compound  symmetry  functional  K0 [GPa]
intermetallic ScLu2Pd9  I4/mmm  ML-r²SCAN  151